| Formula | Space group | Theory | Remark | Maximum zone-center phonon frequency (no LO-TO splitting) [cm⁻¹] |
|---|---|---|---|---|
| orthorhombic aluminium molybdate | - | ML-r²SCAN+U+rVV10 | without LO-TO splitting | 1045 |
| Sr3ZrO5 | C2/m, monoclinic | ML-DFT (r2SCAN) | without LO-TO splitting | 685 |
| Nb2Mo2O11 | C2, monoclinic | ML-r²SCANh | without LO-TO splitting | 1011 |
| Ba3Sr2Be4O9 | Fddd, orthorhombic | ML-r²SCANh | without LO-TO splitting | 976 |
| CsScS2 | R-3m | ML-r²SCAN+rVV10 | without LO-TO splitting | 328 |
| MgIrC2 | P4/nmm, tetragonal | ML-DFT (r2SCAN) | without LO-TO splitting | 1375 |
| HoCuO2 | P21/c, monoclinic | ML-DFT (r2SCAN) | without LO-TO splitting | 639 |
| C15H19NO5 | P-1, triclinic | ML-DFT (r2SCAN) | without LO-TO splitting | 3212 |
| AgTl2Zn2F7 | I4/mmm, tetragonal | ML-DFT (r2SCAN) | without LO-TO splitting | 441 |
| CaMg2In2BiSb3 | Cc, monoclinic | ML-r²SCAN+rVV10 | without LO-TO splitting | 253 |
| CuFeO2F | P4/nmm, tetragonal | ML-r²SCAN+U | without LO-TO splitting | 672 |
| SrAg2TiS4 | I222, orthorhombic | ML-r²SCAN+rVV10 | without LO-TO splitting | 404 |
| CuRhSe2 | R-3m, rhombohedral | ML-DFT (r2SCAN) | without LO-TO splitting | 312 |
| Ba4ZnSn5O15 | P-1 | ML-DFT (r2SCAN) | without LO-TO splitting | 715 |
| Hg3Sb2AuS6 | P2, monoclinic | ML-r²SCANh | without LO-TO splitting | 350 |
| CsSnBi | Cmc21, orthorhombic | ML-DFT (r2SCAN) | without LO-TO splitting | 159 |
| Rb2KScF6 | Fm-3m, cubic | ML-DFT (r2SCAN) | without LO-TO splitting | 546 |
| CuPO | P213, cubic | ML-DFT (r2SCAN) | without LO-TO splitting | 774 |
| Ca3NbO6 | R-3 | ML-DFT (r2SCAN) | without LO-TO splitting | 709 |
| SrV2B6O15 | R3 | ML-DFT (r2SCAN) | without LO-TO splitting | 1445 |
| CsFe(HPO4)F2 | C2221, orthorhombic | ML-r²SCAN+U | without LO-TO splitting | 3187 |
| MgBeTe2 | Pmc21, orthorhombic | ML-r²SCAN+rVV10 | without LO-TO splitting | 457 |
| Na2CoTi4O10 | P-1, triclinic | ML-r²SCAN+U | without LO-TO splitting | 792 |
| Nd9Y3Al6O2 | I4/mmm, tetragonal | ML-DFT (r2SCAN) | without LO-TO splitting | 385 |
| InCdF5 | C2/c, monoclinic | ML-r²SCAN+U | without LO-TO splitting | 568 |
| Ti3Be16P2N16 | Pnma, orthorhombic | ML-DFT (r2SCAN) | without LO-TO splitting | 1035 |
| yttrium orthoniobate | C2/c, monoclinic | ML-r²SCANh | without LO-TO splitting | 816 |
| HgIn2Te4 | P-42m | ML-r²SCAN+rVV10 | without LO-TO splitting | 174 |
| AlVO3 | R3c, rhombohedral | ML-DFT (r2SCAN) | without LO-TO splitting | 736 |
| iron(III) oxide bromide | Pmmn, orthorhombic | ML-r²SCAN+U+rVV10 | without LO-TO splitting | 602 |
| Lu6Sb4O12Te3 | Fd-3m | ML-DFT (r2SCAN) | without LO-TO splitting | 703 |
| Bi8TiF6 | Pmmn | ML-DFT (r2SCAN) | without LO-TO splitting | 388 |